Rough figures, taken from calculations and perturbed at random

We ran approximate HSE06 on Nb on the Hf site paired with a F atom at an interstitial site in monoclinic HfO2 (remark: Nb_Hf–F_i can rearrange into a lower defect) and found that its +1/0 level below the conduction band minimum is 4.48 eV.